Properties predicted by machine learning for real and hypothetical materials (not calculations):

We ran ML-r2SCAN on a CoSi/AlN(0001) stack and found that its specific interfacial energy is 2.6 J/m2. We ran ML-r2SCAN on a GdB6/SiGe(110) stack and found that its specific interfacial energy is 1.3 J/m2. When a RhO2/Ga2AsSb(001) stack is calculated with ML-r2SCAN, the specific interfacial energy is -2.8 J/m2. When a VPt/CdS(10-10) stack is calculated with ML-r2SCAN, the specific interfacial energy is 1.0 J/m2. When a RuO2/InP(001) stack is calculated with ML-r2SCAN, the specific interfacial energy is -2.1 J/m2. When a LaRh2/CdSe(0001) stack is calculated with ML-r2SCAN, the specific interfacial energy is -0.7 J/m2. When a Hf3Si2/ZnTe(001) stack is calculated with ML-r2SCAN, the specific interfacial energy is 0.8 J/m2. When a SrSi/diamond(110) stack is calculated with ML-r2SCAN, the specific interfacial energy is 3.9 J/m2. When Be4B on ZnO(0001) is calculated with ML-r2SCAN, the specific interfacial energy is -4.0 J/m2. When a TiPt3/AlSb(110) stack is calculated with ML-r2SCAN, the specific interfacial energy is -0.1 J/m2. When ErPt3 on Ge(110) is calculated with ML-r2SCAN, the specific interfacial energy is 0.2 J/m2. We ran ML-r2SCAN on a Cr3Ge/AlAs(110) stack and found that its specific interfacial energy is 1.9 J/m2. We ran ML-r2SCAN on a TaSi2/AlP(110) stack and found that its specific interfacial energy is 1.8 J/m2. When a ZrW2/InAs(110) stack is calculated with ML-r2SCAN, the specific interfacial energy is 0.3 J/m2. When a Zn/diamond(111) stack is calculated with ML-r2SCAN, the specific interfacial energy is 3.3 J/m2. When a Ta2Si/ZnTe(110) stack is calculated with ML-r2SCAN, the specific interfacial energy is 1.6 J/m2. We ran ML-r2SCAN on TaB on BP(110) and found that its specific interfacial energy is 2.5 J/m2. When ZrAl3 on AlAs(001) is calculated with ML-r2SCAN, the specific interfacial energy is 1.1 J/m2. We ran ML-r2SCAN on a ScSb/ZnTe(001) stack and found that its specific interfacial energy is 0.2 J/m2. We ran ML-r2SCAN on a VP4/InP(110) stack and found that its specific interfacial energy is 1.1 J/m2. We ran ML-r2SCAN on a RhPb/InAlAs2(110) stack and found that its specific interfacial energy is 0.5 J/m2. When a Rh2Ge/InP(001) stack is calculated with ML-r2SCAN, the specific interfacial energy is 0.4 J/m2. We ran ML-r2SCAN on a TiNi/Ge(110) stack and found that its specific interfacial energy is 0.1 J/m2. When a TiIr/Cd2SeTe(001) stack is calculated with ML-r2SCAN, the specific interfacial energy is 0.6 J/m2. When a Pd/Ga2AsP(001) stack is calculated with ML-r2SCAN, the specific interfacial energy is -1.5 J/m2. We ran ML-r2SCAN on a MoPt2Si3/InAs(001) stack and found that its specific interfacial energy is 0.8 J/m2. When YNi on InP(001) is calculated with ML-r2SCAN, the specific interfacial energy is -1.7 J/m2. We ran ML-r2SCAN on a ScGa3/AlGaAs2(001) stack and found that its specific interfacial energy is 0.3 J/m2. We ran ML-r2SCAN on a Pt/AlAs(001) stack and found that its specific interfacial energy is -1.8 J/m2. We ran ML-r2SCAN on an IrGe/O-terminated diamond(110) stack and found that its specific interfacial energy is 1.6 J/m2. We ran ML-r2SCAN on a HfB2/β-Ga2O3(100) stack and found that its specific interfacial energy is -1.2 J/m2. When CrP2 on 3C-SiC(001) is calculated with ML-r2SCAN, the specific interfacial energy is 2.0 J/m2.